Surrogate-model predictions

With estimated r²SCAN+rVV10, we obtain for Pm-3m LuPd(110) on I4/mmm In(001) a work of separation (WoS) of 1.98 J/m^2.

With estimated r²SCAN+rVV10, we obtain for Pm-3m LaPb3(110) on F-43m TiPtGe(110) (remark: this method failed a lab check: work of separation) a work of separation (WoS) of 2.03 J/m^2.

Calculations on the Sr (0001)/hexagonal La (0001) interface with estimated r²SCAN+rVV10 yield a work of separation (WoS) of 1.18 J/m^2.

Calculations on the Ti2O (01-11)/KErS2 (10-14) interface with estimated r²SCAN+rVV10 (remark: this method failed a lab check: work of separation) yield a work of separation (WoS) of 1.29 J/m^2.

With estimated r²SCAN+rVV10, we obtain for P4/mmm CoPt(100) on Cmcm NiB(010) a work of separation (WoS) of 3.57 J/m^2.

With estimated r²SCAN+rVV10, we obtain for the CuInTe2 (110)/cubic GeTe (100) interface a work of separation (WoS) of 0.48 J/m^2.

Calculations on the NiSb2 (101)/Y4C5 (010) interface with estimated r²SCAN+rVV10 yield a work of separation (WoS) of 1.87 J/m^2.

Calculations on CuZn (110) deposited on YOF (0001) with estimated r²SCAN+rVV10 (remark: this method failed a lab check: a work of adhesion's change between two substrates) yield an interfacial cleavage energy of 0.38 J/m^2.

With estimated r²SCAN+rVV10, we obtain for the rhombohedral GeTe (11-20)/Mg3P2 (110) interface a work of separation (WoS) of 0.98 J/m^2.

With estimated r²SCAN+rVV10, we obtain for the TiGa3 (112)/Mo (110) interface a work of separation (WoS) of 4.4 J/m^2.

With estimated r²SCAN+rVV10, we obtain for Im-3m Mo(111) on I41/a CaZnF4(001) (remark: this method failed a lab check: work of separation) a work of separation (WoS) of 1.23 J/m^2.

Calculations on the Ca2SnO4 (010)/cubic GaN (111)B interface with estimated r²SCAN+rVV10 yield a work of separation (WoS) of 2.43 J/m^2.

Calculations on the Nb2B3 (010)/Pd2Si (10-10) interface with estimated r²SCAN+rVV10 yield a work of separation (WoS) of 3.94 J/m^2.

With estimated r²SCAN+rVV10, we obtain for Fd-3m ZnGa2O4(110) on F-43m ZnSe(110) a work of separation (WoS) of 1.01 J/m^2.

With estimated r²SCAN+rVV10, we obtain for the PtSi (101)/Ti2AlN (10-10) interface a work of separation (WoS) of 2.22 J/m^2.

Calculations on the V6Si5 (010)/ScNbO4 (010) interface with estimated r²SCAN+rVV10 (remark: this method failed a lab check: work of separation) yield a work of separation (WoS) of 1.49 J/m^2.